Machine-learning estimates, not calculations

Crystal; Method; Remark; W_sep [J m-2]
Im-3m Fe(110)/I4/mcm Cr5B3(101) interface; ML-estimated r2SCAN+rVV10; -; 5.4
R-3m Ba2NF(01-12)/I4/mmm Rb2HgO2(001) interface; ML-estimated r2SCAN+rVV10; -; 0.6
I-42d AgAlS2(101)/Fd-3m MgAl2O4(100) interface; ML-estimated r2SCAN+rVV10; -; 2
Pnma Ir2Si(100)/P42/mmc PtS(101) interface; ML-estimated r2SCAN+rVV10; this method failed a lab check: work of separation; 2.4
P63/mmc Nb2AlC(0001) on F-43m BeSe(100); ML-estimated r2SCAN+rVV10; this method failed a lab check: work of separation; 2.3
P42/mnm ZnF2(110)/P6222 CrSi2(10-10) interface; ML-estimated r2SCAN+rVV10; -; 1.3
P63/mmc Be(10-10)/Pnma Cr3C(010) interface; ML-estimated r2SCAN+rVV10; -; 5.2
Cmcm ZrSi2(010)/P4/nmm AgLaOS(001) interface; ML-estimated r2SCAN+rVV10; this method failed a lab check: work of separation; 2.4
Pm-3n V3Sb(100)/C2/m NbAs2(20-1) interface; ML-estimated r2SCAN+rVV10; -; 3.1
Pmmn Cu3Sn(100)/R-3m Sb(0001) interface; ML-estimated r2SCAN+rVV10; -; 0.9
Cmce Bi2TeO6(110)/R-3m B6O(10-11) interface; ML-estimated r2SCAN+rVV10; -; 3.7
TiN(001) coating on Al-terminated Ta2AlC(0001); ML-estimated r2SCAN+rVV10; this method has passed no lab check, and failed one on pairs that react; 1.6
P63mc Ru7B3(10-10)/Fm-3m MgS(100) interface; ML-estimated r2SCAN+rVV10; this method failed a lab check: work of separation; 1.5
P63/mmc NiSb(10-11)/P4/nmm SrHBr(001) interface; ML-estimated r2SCAN+rVV10; this method failed a lab check: work of separation; 0.4
Pb(001) coating on HfN(001); ML-estimated r2SCAN+rVV10; this method has passed no lab check, and failed one on pairs that react; 1.4
Pm-3m RbGeI3(110)/I4mm Pb2ZrTiO6(100) [perovskite (110)] interface; ML-estimated r2SCAN+rVV10; -; 0.9
Pd(111) on Bi2O3(−101) (bismite structure); ML-estimated r2SCAN+rVV10; this method failed a lab check: a work of adhesion's change between two substrates; 1.2
R-3m TlSbTe2(10-14)/I4/mmm Rb2CaH4(001) interface; ML-estimated r2SCAN+rVV10; -; 0.3
Im-3m W(100)/I41/amd Mo2N(001) interface; ML-estimated r2SCAN+rVV10; -; 4.7
P-3m1 Ta2C(0001)/Pm-3m Ni3Si(111) interface; ML-estimated r2SCAN+rVV10; -; 5.3
Fm-3m HfB12(100) on Fm-3m LaTe(100); ML-estimated r2SCAN+rVV10; -; 2
Pa-3 CuS2(100) on I41/amd YSi2(001); ML-estimated r2SCAN+rVV10; -; 1.6
P4/mbm Nb3Si2(100) on R-3m CdCl2(0001); ML-estimated r2SCAN+rVV10; this method failed a lab check: work of separation; 1.2
P-62m Pd2Si(10-10)/Pmn21 WTe2(001) interface; ML-estimated r2SCAN+rVV10; -; 1.3
P63/mmc La(0001)/Pm-3m VIr3(110) interface; ML-estimated r2SCAN+rVV10; -; 4.4
P4/nmm ThOS(001) on Fd-3m CoAl2O4(100); ML-estimated r2SCAN+rVV10; -; 2.2
Im-3m Ir3Ge7(110)/I4/mcm Nb5Si3(110) interface; ML-estimated r2SCAN+rVV10; -; 3.7
I41md NbAs(001)/Fm-3m PbF2(111) interface; ML-estimated r2SCAN+rVV10; this method failed a lab check: work of separation; 1.3
P4/nmm NdOCl(001)/Fm-3m MgO(100) interface; ML-estimated r2SCAN+rVV10; -; 0.4
I4/mmm Mn2Au(110) on Pm-3n Nb3Te(111); ML-estimated r2SCAN+rVV10; -; 2.9
P63/mmc Na3As(0001) on P3121 GaPO4(0001); ML-estimated r2SCAN+rVV10; -; 2.7
F-43m TiNiSn(110)/Fm-3m SrF2(110) interface; ML-estimated r2SCAN+rVV10; -; 1